1. Mn₁₂Ge₅ [C2/m, #12]: ML-r2SCAN meta-GGA G 47.3 GPa